Neural-network predictions for real and hypothetical materials

| crystal | functional | remark | electron injection barrier [eV] |
|---|---|---|---|
| β-Ga₂O₃(010) contacted by Be | ML-r²SCAN with HSE06 band edges | this method failed a lab check | -0.07 |
| GaAs(001) contacted by ScAl₃ | ML-r²SCAN with HSE06 band edges | this method failed a lab check | 0.39 |
| 6H-SiC(0001̄) contacted by La₅Si₃ | ML-r²SCAN with HSE06 band edges | this method failed a lab check | 1.79 |
| diamond(001) contacted by ScAg₄ | ML-r²SCAN with HSE06 band edges | this method failed a lab check | 4.19 |
| AlAs(110) contacted by HfSn | ML-r²SCAN with HSE06 band edges | this method failed a lab check | 0.71 |
| α-Ga₂O₃(0001) contacted by CrP₂ | ML-r²SCAN with HSE06 band edges | this method failed a lab check | 1.62 |
| Si(110) contacted by TaV₂, with interfacial Zn | ML-r²SCAN with HSE06 band edges | this method failed a lab check | 0.45 |
| VPd2 on SiGe(001) | ML-r²SCAN with HSE06 band edges | this method failed a lab check | 0.75 |
| NbAl3 on ZnO(0001) | ML-r²SCAN with HSE06 band edges | this method failed a lab check | -0.64 |
| SiGe(110) contacted by TiRh₃ | ML-r²SCAN with HSE06 band edges | this method failed a lab check | 0.76 |
| AlSb(110) contacted by Ir | ML-r²SCAN with HSE06 band edges | this method failed a lab check | 0.95 |
| Si(001) contacted by SrVO₃ | ML-r²SCAN with HSE06 band edges | this method failed a lab check | 0.50 |
| H-terminated diamond(111) contacted by TiS | ML-r²SCAN with HSE06 band edges | this method failed a lab check | 4.79 |
| Ga₂AsSb(110) contacted by Na | ML-r²SCAN with HSE06 band edges | this method failed a lab check | 0.00 |
| VPd2 on H-terminated diamond(111) | ML-r²SCAN with HSE06 band edges | this method failed a lab check | 4.61 |
| β-Ga₂O₃(100) contacted by BaGe₆ | ML-r²SCAN with HSE06 band edges | this method failed a lab check | 0.09 |
| SiGe(001) contacted by Ca₅Sb₃ | ML-r²SCAN with HSE06 band edges | this method failed a lab check | 0.43 |
| AlP(110) contacted by Pt₃Sn | ML-r²SCAN with HSE06 band edges | this method failed a lab check | 0.82 |
| CdSe(0001) contacted by HfSi₂ | ML-r²SCAN with HSE06 band edges | this method failed a lab check | -0.47 |
| InAlAs₂(110) contacted by La₂Ni₃ | ML-r²SCAN with HSE06 band edges | this method failed a lab check | 0.35 |
| BP(001) contacted by VCoSi | ML-r²SCAN with HSE06 band edges | this method failed a lab check | 1.19 |
| BAs(110) contacted by Be₅Au | ML-r²SCAN with HSE06 band edges | this method failed a lab check | 1.56 |
| AlAs(001) contacted by VNi₃ | ML-r²SCAN with HSE06 band edges | this method failed a lab check | 0.97 |
| Si(111) contacted by ScB₁₂ | ML-r²SCAN with HSE06 band edges | this method failed a lab check | 0.42 |
| GaN(101̄0) contacted by TiCu₂Al | ML-r²SCAN with HSE06 band edges | this method failed a lab check | 0.66 |
| YIn on AlGaN2(10-10) | ML-r²SCAN with HSE06 band edges | this method failed a lab check | 1.84 |
| La2Ni3 on β-Ga2O3(001) | ML-r²SCAN with HSE06 band edges | this method failed a lab check | -0.09 |
| β-Ga₂O₃(010) contacted by In | ML-r²SCAN with HSE06 band edges | this method failed a lab check | 0.79 |
| GaN(0001̄) contacted by ScNi₂Ga | ML-r²SCAN with HSE06 band edges | this method failed a lab check | 0.38 |
| ZrPt3 on α-Ga2O3(0001) | ML-r²SCAN with HSE06 band edges | this method failed a lab check | 0.79 |
| 3C-SiC(110) contacted by ScSe | ML-r²SCAN with HSE06 band edges | this method failed a lab check | 0.77 |
| Ni2Si on 6H-SiC(000-1) | ML-r²SCAN with HSE06 band edges | this method failed a lab check | 1.04 |